TaNbSe (P4/nmm) by ML-DFT (r2SCAN) => intrinsic resistivity at 300 K 95 μΩ cm
ReGe12 (Im-3) by ML-DFT (r2SCAN) => intrinsic resistivity at 300 K 80 μΩ cm
ScRu3 (Pm-3m) by ML-PBEsol with spin–orbit coupling => intrinsic resistivity at 300 K 23 μΩ cm
Ho3Nb3Si2 (P-3m1) by ML-DFT-PBEsol => intrinsic resistivity at 300 K 84 μΩ cm
Cr2Ru (P-3m1) by ML-DFT (r2SCAN) => intrinsic resistivity at 300 K 38 μΩ cm
Er3Zn2CdGa3 (I4/m) by ML-DFT (r2SCAN) => intrinsic resistivity at 300 K 33 μΩ cm
ScOs (Pm-3m) by ML-PBEsol with spin–orbit coupling => intrinsic resistivity at 300 K 7 μΩ cm
ordered In0.75Ga0.25Pt (Immm) by ML-DFT (r2SCAN) => intrinsic resistivity at 300 K 10 μΩ cm
NiGaSi2 (P21/m) by ML-DFT (r2SCAN) => intrinsic resistivity at 300 K 17 μΩ cm
LaSiB3W2 (P21/m) by ML-DFT-PBEsol => intrinsic resistivity at 300 K 48 μΩ cm
Mg6Al3Zn2Ni (Fd-3m) by ML-DFT (r2SCAN) => intrinsic resistivity at 300 K 19 μΩ cm
TiFe3 (I4/mmm) by ML-DFT (r2SCAN) => intrinsic resistivity at 300 K 17 μΩ cm
CaLa4Y4 (P-1) by ML-DFT (r2SCAN) => intrinsic resistivity at 300 K 168 μΩ cm
ScAgGe2 (P4/mmm) by ML-DFT-PBEsol => intrinsic resistivity at 300 K 19 μΩ cm
AlCdSiRu2Pt (Pnma) by ML-DFT (r2SCAN) => intrinsic resistivity at 300 K 14 μΩ cm
TcO3 (Pm-3m) by ML-DFT (r2SCAN) => intrinsic resistivity at 300 K 13 μΩ cm
BiGeTe3 (P21/m) by ML-DFT-PBEsol => intrinsic resistivity at 300 K 113 μΩ cm
La2ScIr3Be12 (P6/mmm) by ML-DFT (r2SCAN) => intrinsic resistivity at 300 K 26 μΩ cm
Y4Pt9Al24 (Amm2) by ML-DFT-PBEsol => intrinsic resistivity at 300 K 24 μΩ cm
Li2CaO (I4/mmm) by ML-DFT-PBEsol => intrinsic resistivity at 300 K 9 μΩ cm
W2Tc5N2 (I4/mmm) by ML-DFT (r2SCAN) => intrinsic resistivity at 300 K 27 μΩ cm
SrIrZnSn (R3m) by ML-DFT (r2SCAN) => intrinsic resistivity at 300 K 27 μΩ cm
CuRh4Se8 (P1) by ML-DFT-PBEsol => intrinsic resistivity at 300 K 218 μΩ cm
TiFe2B2C (I4/mmm) by ML-DFT (r2SCAN) => intrinsic resistivity at 300 K 35 μΩ cm
MnFe3Co8Ge3P (P42/mcm) by ML-DFT (r2SCAN) => intrinsic resistivity at 300 K 14 μΩ cm
Cu3SiAl4 (P1) by ML-DFT (r2SCAN) => intrinsic resistivity at 300 K 10 μΩ cm
TcAg2Zn (P-6) by ML-DFT (r2SCAN) => intrinsic resistivity at 300 K 15 μΩ cm
Nb2LuC (P63/mmc) by ML-DFT (r2SCAN) => intrinsic resistivity at 300 K 36 μΩ cm
U3HfN4 (P2/c) by ML-DFT-PBEsol => intrinsic resistivity at 300 K 50 μΩ cm
La2Zn3Cu (I4/mmm) by ML-DFT (r2SCAN) => intrinsic resistivity at 300 K 78 μΩ cm
La2Pd5Sn2 (P4/mmm) by ML-DFT (r2SCAN) => intrinsic resistivity at 300 K 34 μΩ cm
Ti7Te6S (C2/m) by ML-DFT-PBEsol => intrinsic resistivity at 300 K 175 μΩ cm